ML estimates for materials that may not exist (not calculations).

Formula & Symmetry & Case & Method & Remark & Defect formation energy at mid-gap [eV] \\
\hline
HgSe₂Zn & Pna2₁, no. 33 & substitutional carbon impurity at the selenium site, in the growth that favours it most & ML-r2SCAN+rVV10 with HSE06 band edges & further charges may be stable & 4.6 \\
GeO₆Si₂ & C2/c, no. 15 & substitutional barium impurity at the germanium site, in the growth that favours it most & ML-r2SCAN with HSE06 band edges & further charges may be stable & 4.7 \\